Formula; Space group; Method; Result
SrAl₂GeO₆; No. 15; ML-r2SCAN; hole effective mass 3.23 mₑ
SrLi₈ZnSn₇S₂₀; No. 82; ML-r²SCAN+rVV10; hole effective mass 2.74 mₑ
Sn₁₀H₇BrSe₂O₂; No. 2; ML-r²SCAN+rVV10; hole effective mass 0.76 mₑ
Na₃Y₂UO₆; No. 12; ML-r²SCAN+rVV10; hole effective mass 24.0 mₑ
C₂₄H₁₂Br₂O₆; No. 2; ML-r²SCAN+rVV10; hole effective mass 5.3 mₑ
Pr₂O₃; No. 164; ML-r2SCAN; hole effective mass 1.70 mₑ
CsHoP2S7; C2; ML-r²SCAN+rVV10; hole effective mass 2.12 mₑ
LaMo₂SbO₉; No. 15; ML-r2SCAN; hole effective mass 12.9 mₑ
Ca₂GeSe₄; No. 40; ML-r²SCAN+rVV10; hole effective mass 1.13 mₑ
Cs₃LuI₆; No. 5; ML-r²SCAN+rVV10; hole effective mass 3.14 mₑ
CdNi₂O₆; No. 12; ML-r²SCAN+U+rVV10; hole effective mass 2.28 mₑ
Ra₄Ca₂Si₃O₁₂; No. 46; ML-r2SCAN; hole effective mass 6.3 mₑ
Na₂B₄S₇; No. 2; ML-r2SCAN; hole effective mass 2.88 mₑ
LiAlSe₂; No. 15; ML-r²SCAN+rVV10; hole effective mass 1.12 mₑ
Rb₄Zn₃F₁₀; No. 139; ML-r2SCAN; hole effective mass 2.66 mₑ
Cs3RbSn2Se6; P-42m; ML-r2SCAN; hole effective mass 2.89 mₑ
CsKBe₂P₂; No. 8; ML-r²SCAN+rVV10; hole effective mass 0.67 mₑ
Wadsley–Roth TiNb₂O₇; -; ML-r²SCAN+U; hole effective mass 3.8 mₑ
La3NbO7; Pnma; ML-r2SCAN; hole effective mass 3.19 mₑ
C₁₄H₁₂ClN₅O₂; No. 2; ML-r²SCAN+rVV10; hole effective mass 9.0 mₑ
Zn₈Ta₇O₂₄(PO₄); No. 6; ML-r2SCAN; hole effective mass 6.8 mₑ
RaZr(NbO4)2; C2/m; ML-r2SCAN; hole effective mass 2.88 mₑ
RbAgHgSe2; Cmme; ML-r²SCAN+rVV10; hole effective mass 0.72 mₑ
Sr₂ZnNpS₆; No. 146; ML-r2SCAN; hole effective mass 3.8 mₑ
C15H13ClN2O2S; P-1; ML-r²SCAN+rVV10; hole effective mass 9.6 mₑ
C₈H₁₀Cd₂N₄O₁₀S; No. 2; ML-r²SCAN+rVV10; hole effective mass 14.2 mₑ
BaEr₄Ge₅O₁₇; No. 11; ML-r2SCAN; hole effective mass 10.0 mₑ
Ba₂MnPoO₆; No. 12; ML-r2SCAN; hole effective mass 0.59 mₑ
Ca₂C₂Te; No. 12; ML-r²SCAN, averaged at 300 K, over all directions; average effective mass of holes 0.74 mₑ
In₂GeSe₂; No. 160; ML-r²SCAN+rVV10; hole effective mass 0.39 mₑ
Mg₉As₂P₄; No. 2; ML-r2SCAN; hole effective mass 0.82 mₑ
Ra2Zr8PtPbO22; P21/c; ML-r²SCAN, averaged at 300 K, over all directions; average effective mass of holes 6.5 mₑ